| compound | space group | system | functional | remark | result |
|---|---|---|---|---|---|
| α-CdP$_{2}$ | - | Ge replacing P | ML-r2SCAN with HSE06 band edges | further charges may be stable | donor level (+/0) above E$_{v}$ 0.21 eV |
| amorphous Zr39Ti35Al26 oxide | - | - | ML-r2SCAN | a learned potential made the glass | static relative permittivity ε$_{r}$ 20.9 |
| Ir$_{6}$Ge | P4/mmm | - | ML-LDA | - | estimated VBM–CBM gap 0.00 eV |
| NH$_{4}$CuO$_{3}$P | P2$_{1}$/c | - | ML-r2SCAN+rVV10 | - | hole effective mass m$_{p}$* 8.5 m_0 |